Estimated by a model fitted to DFT

{"compound": "RbHoO2(10-14) on Ba2TiO4(10-1)", "method": "estimated r2SCAN+rVV10", "work of separation [J/m²]": 0.9}
{"compound": "Ta(100) on HfW2(100)", "method": "estimated r2SCAN+rVV10", "work of separation [J/m²]": 5.6}
{"compound": "Pt2Ge3(201) on TaRu(110)", "method": "estimated r2SCAN+rVV10", "work of separation [J/m²]": 3.7}
{"compound": "Pbam Ru5Si3(100) on Cmcm ZrSi(111)", "method": "estimated r2SCAN+rVV10", "work of separation [J/m²]": 3.9}
{"compound": "TaAs2(20-1) on ZnV2O6(001)", "method": "estimated r2SCAN+rVV10", "remark": "this method failed a lab check: work of separation", "work of separation [J/m²]": 0.7}
{"compound": "R-3m SmSI(0001) on P-3m1 BaMg2P2(0001)", "method": "estimated r2SCAN+rVV10", "work of separation [J/m²]": 0.4}
{"compound": "Sr3SiO(001) on SrTiO3(110)", "method": "estimated r2SCAN+rVV10", "work of separation [J/m²]": 1.1}
{"compound": "RhSi(111) on InVO4(010)", "method": "estimated r2SCAN+rVV10", "remark": "this method failed a lab check: work of separation", "work of separation [J/m²]": 1.6}